Output of a DFT surrogate for materials that may not exist:

| formula | space group | theory | formation energy per atom [eV atom⁻¹] |
|---|---|---|---|
| LaGaTa2(SbO4)4(SO4)2 | P1 | ML-DFT-HSE06 | -1.9 |
| Ac5Si3 | I4/mcm | ML-DFT-r2SCAN | -0.5 |
| LaCo3 | Pmmn | ML-DFT-r2SCAN | 0.0 |
| TiCo4Ge3 | Ama2 | ML-DFT-r2SCAN | -0.2 |
| Ba7Mo(BO3)6 | I4mm | ML-DFT-r2SCAN | -2.9 |
| NaLuCl4 | P2/c | ML-r2SCAN+rVV10 | -2.5 |
| Sr4RhSb | C2/c | ML-DFT-r2SCAN | -0.6 |
| Ba4SbS2 | Cmcm | ML-r2SCAN+rVV10 | -1.8 |
| Ti2Sn3 | Fmmm | ML-DFT-r2SCAN | -0.2 |
| Te8AsRu3O20 | C2 | ML-r2SCAN+rVV10 | -1.1 |
| Ti7Fe17Ge8 | Fm-3m | ML-DFT-r2SCAN | -0.2 |
| CuAlSi2 | Cmcm | ML-DFT-r2SCAN | 0.1 |
| Ti4Mo2Sn5 | P2/m | ML-DFT-r2SCAN | -0.2 |
| La2B4Ru4Pt4Rh13 | Fmmm | ML-DFT-r2SCAN | -0.4 |
| Si2B3O7N | R32 | ML-DFT-r2SCAN | -2.5 |
| Sr2GeSi2 | P4/mnc | ML-DFT-r2SCAN | -0.5 |
| BaZr6Ti2 | C2/c | ML-DFT-r2SCAN | 0.1 |
| CaYHf3Nb3Ir6 | P31m | ML-DFT-r2SCAN | -0.8 |
| Li3La5Cl18 | P-6 | ML-r2SCAN+rVV10 | -2.7 |
| SrAs4 | P41212 | ML-DFT-HSE06 | -0.6 |
| Cs5Na2Li3U5S15 | Cmcm | ML-r2SCAN+rVV10 | -1.7 |
| ScZnGa2 | P4/mmm | ML-DFT-r2SCAN | -0.5 |
| Mo4CAs2 | Pbam | ML-DFT-r2SCAN | -0.2 |
| CdNi3HgTe8 | I4/mcm | ML-r2SCAN+rVV10 | -0.2 |